Values estimated by a neural network for possibly hypothetical materials (not simulated directly)

According to ML-r2SCAN+rVV10, amorphous In62Hf19Si15S4 oxide (remark: a learned potential made the glass) has an E_form of -2.40 eV per atom.
At the ML-r2SCAN+rVV10 level, amorphous (B2O3)0.532(La2O3)0.303(SiO2)0.165 (remark: a learned potential made the glass) shows an E_form of -3.07 eV per atom.
At the ML-DFT (r2SCAN) level, amorphous Fe60P19S21 (remark: a learned potential made the glass) shows an E_form of -0.18 eV per atom.
According to ML-r2SCAN+rVV10, amorphous (Bi2O3)0.77(Y2O3)0.23 (remark: a learned potential made the glass) has an E_form of -1.85 eV per atom.